Output of a DFT surrogate for known or invented materials:

Calculations on trigonal Bi$_3$O$_2$Sr$_3$Zn$_3$ (P3) with ML-r2SCAN+rVV10 yield an average sound speed v$_{avg}$ of 2.0 km s⁻¹.

Calculations on tetragonal Hf$_{12}$La$_3$Pt (P4/mmm) with ML-r2SCAN yield an average sound speed v$_{avg}$ of 2.1 km s⁻¹.

Calculations on rhombohedral Mg$_3$RhZn$_8$ (R3m) with ML-r2SCAN yield an average sound speed v$_{avg}$ of 3.4 km s⁻¹.

Calculations on orthorhombic GaLa$_2$Zn$_2$ (Cmmm) with ML-r2SCAN yield an average sound speed v$_{avg}$ of 2.1 km s⁻¹.

Calculations on trigonal Au$_7$Mg$_2$ (P$\bar{3}$1m) with ML-r2SCAN yield an average sound speed v$_{avg}$ of 1.5 km s⁻¹.

With ML-r2SCAN, we obtain for orthorhombic TaY (Cmme) an average sound speed v$_{avg}$ of 2.2 km s⁻¹.

Calculations on tetragonal GaHf$_3$In$_2$PdPt$_2$Rh$_3$ (I$\bar{4}$m2) with ML-r2SCAN yield an average sound speed v$_{avg}$ of 2.2 km s⁻¹.

Calculations on LaPdRhMg (P-6m2) with ML-r2SCAN yield an average sound speed v$_{avg}$ of 2.2 km s⁻¹.

Calculations on CaLa5Th2Sc6Sb14 (Pmm2) with ML-r2SCAN+rVV10 yield an average sound speed v$_{avg}$ of 2.7 km s⁻¹.

With ML-r2SCAN, we obtain for Zr3Sc4Si2P7 (Pm) an average sound speed v$_{avg}$ of 4.7 km s⁻¹.

Calculations on tetragonal CaCo$_4$P$_4$Sr (P4/mmm) with ML-r2SCAN yield an average sound speed v$_{avg}$ of 3.8 km s⁻¹.

With ML-r2SCAN, we obtain for Lu4Ti7Al6 (Im-3m) an average sound speed v$_{avg}$ of 3.4 km s⁻¹.

Calculations on tetragonal Ca$_{14}$MnO$_{16}$Zn (P4/mmm) with ML-r2SCAN+U yield an average sound speed v$_{avg}$ of 5.3 km s⁻¹.

Calculations on CaMgY2In2 (P-3m1) with ML-r2SCAN yield an average sound speed v$_{avg}$ of 3.0 km s⁻¹.

Calculations on hexagonal Al$_2$Pt$_4$YZr (P$\bar{6}$m2) with ML-r2SCAN yield an average sound speed v$_{avg}$ of 2.5 km s⁻¹.

With ML-r2SCAN+rVV10, we obtain for hexagonal AgAsSr (P6$_3$/mmc) an average sound speed v$_{avg}$ of 2.7 km s⁻¹.